Machine-learning estimates, not calculations

ML-predicted HSE06 predicts that a C atom at an interstitial site beside Se at an O site in tetragonal SrTiO3 in I4/mcm has a pair binding energy at total charge +1 of 0.14 eV.
ML-predicted HSE06 predicts that the 1NN complex of N at a site normally held by O with the As_O substitutional defect in bixbyite Sc2O3 (remark: shallow levels aren't counted) has an energy of the +4/+2 transition above the valence band top of 1.95 eV.
ML-HSE06 gives substitutional P on the Y site next to the Fe_i defect in cubic Y2O3 (remark: shallow levels aren't counted) a 0/-2 level relative to the VBM of 4.51 eV.
ML-HSE06 predicts that a C atom occupying a N site next to C at a N site in β-Si3N4 (remark: shallow levels aren't counted) has a location of ε(-1/-2) above the valence band edge of 3.02 eV.
estimated HSE06 gives substitutional Cu on the In site adjacent to the Zn_In substitutional defect in bixbyite In2O3 a binding energy of the +1 complex of 0.87 eV.
estimated HSE06 gives the O_Hf-Si_O complex in Hf0.5Zr0.5O2 in hafnia's polar orthorhombic form, with Hf and Zr in alternate (001) planes (remark: shallow levels aren't counted) a thermodynamic charge transition level (+2/+1) from the valence band of 3.26 eV.
ML-HSE06 predicts that N on C's site next to Sn on Si's site in 4H-SiC has an energy gain upon N_C(+1) + Sn_Si(0) → N_C–Sn_Si(+1) of 0.15 eV.
ML-estimated HSE06 gives a H atom at an interstitial site beside an Ag atom occupying a Sn site in rutile SnO2 in P42/mnm an association energy for Ag_Sn(0) + H_i(+1) → Ag_Sn–H_i(+1) of 0.69 eV.
ML-predicted HSE06 gives Te on the N site beside Fe at an Al site in wurtzite AlN in P63mc a binding energy (positive if they attract) (Fe_Al(+1) + Te_N(+2) → Fe_Al–Te_N(+3)) of 0.75 eV.
ML-predicted r2SCAN predicts that the interstitial Sn atom carrying total charge +4 in GaAs (zinc-blende) has a rate-limiting migration barrier of 1.87 eV.
ML-predicted HSE06 predicts that Ca at a site normally held by In directly beside Mg substituting for Ga in InGaZnO4 in P2/m (an ordered alloy) has a complex binding energy with E_F at the conduction band's bottom of -0.39 eV.
surrogate HSE06 predicts that B on Si's site next to P on O's site in alpha-quartz SiO2 in P3221 (remark: shallow levels aren't counted) has a (-1/-2) level measured from the valence band maximum of 5.84 eV.
estimated HSE06 predicts that Li on W's site next to interstitial K in bulk 2H-WSe2 (remark: shallow levels aren't counted) has a -2/-3 transition level relative to the CBM (downward) of 0.34 eV.
surrogate r2SCAN predicts that Sb migration by the vacancy mechanism in Mo in Im-3m (bcc, on Mo's site, paired with a vacancy of Mo) has a long-range migration barrier of 1.73 eV.
surrogate HSE06 gives a nearest-neighbor pair of niobium replacing a calcium atom and cadmium in place of one calcium atom in CaF2 in Fm-3m (remark: shallow levels aren't counted) a ε(+2/+1) above the valence band maximum of 4.28 eV.
surrogate HSE06 predicts that a single Be interstitial paired with N occupying one Si site at nearest-neighbour distance in zinc-blende SiGe in F-43m (an ordered alloy) has a complex binding energy for total charge +1 of 1.6 eV.
surrogate HSE06 gives the 1NN complex of a single Be atom replacing Zr with substitutional Sn on the Zr site in zircon-type ZrSiO4 an equilibrium binding energy at mid-gap of 0.14 eV.
surrogate HSE06 predicts that the nearest-neighbour pair of a single Cl atom replacing O and W occupying one Zr site in monoclinic ZrO2 (remark: shallow levels aren't counted) has a ε(-1/-2) − E_V of 5 eV.
ML-predicted HSE06 predicts that interstitial H next to interstitial K in θ-Al2O3 has a binding energy at E_F = the valence band's top of -0.35 eV.
ML-HSE06 predicts that an extra C atom between lattice sites with the Cl-on-Te substitution as its nearest neighbour in zinc-blende CdTe in F-43m has a fixed-charge binding energy (q = +3) of -0.32 eV.
surrogate HSE06 predicts that P substituting for Ge paired with Sr substituting for Ge in quartz-type GeO2 (remark: shallow levels aren't counted) has a +2/+1 thermodynamic level (from VBM) of 0.65 eV.
estimated HSE06 gives Sr on Hf's site next to interstitial Ni in polar orthorhombic HfO2 (remark: shallow levels aren't counted) a -1/-2 transition level relative to the CBM (downward) of 2.49 eV.
ML-estimated HSE06 predicts that the Ga vacancy beside Cd substituting for In in In0.5Ga0.5As, with In and Ga in alternate (001) planes (the real alloy is mostly random) (remark: shallow levels aren't counted) has a transition level below conduction band (-1/-2) of 0.37 eV.
surrogate HSE06 gives Be occupying one B site and the Nb-on-B substitution on neighbouring sites in cubic BAs in F-43m (remark: shallow levels aren't counted) a transition level above valence band (+1/0) of 0.93 eV.
ML-estimated HSE06 predicts that an interstitial Ga atom with the Li-on-Ga substitution as its nearest neighbour in beta-Ga2O3 has a complex binding energy, Li_Ga(-1) + Ga_i(+3) → Li_Ga–Ga_i(+2) of 3.26 eV.
ML-predicted r2SCAN predicts that interstitial Ru diffusion in InP in F-43m (zinc-blende, charge +4) has a migration barrier of 1.93 eV.
surrogate HSE06 predicts that Ta occupying one La site with Nb substituting for Al as its nearest neighbour in rhombohedral perovskite LaAlO3 (remark: shallow levels aren't counted) has a transition level above valence band (+3/+2) of 3.63 eV.
ML-predicted HSE06 gives a vacancy left by a missing O atom and the Hf vacancy on neighbouring sites in HfSiO4 in I41/amd an association energy for v_Hf(+1) + v_O(+2) → v_Hf–v_O(+3) of 1.45 eV.
ML-predicted HSE06 gives Ca on Mg's site next to S on O's site in B1 MgO (remark: shallow levels aren't counted) a transition level above valence band (+4/+3) of 0.14 eV.
surrogate HSE06 predicts that a complex of substitutional fluorine on the oxygen sublattice and titanium substituting for zinc in wurtzite ZnO in P63mc (remark: shallow levels aren't counted) has a ε(+3/+2) measured down from the conduction band edge of 0.76 eV.
surrogate HSE06 gives a complex of magnesium in place of one silicon atom and a F_i interstitial in silicon a binding energy of the pair in charge state 0 of 1.67 eV.
estimated HSE06 gives a complex of substitutional S on the N sublattice and a Ni_i interstitial in hexagonal GaN (remark: shallow levels aren't counted) an energy of the +2/+1 transition above the valence band top of 1.21 eV.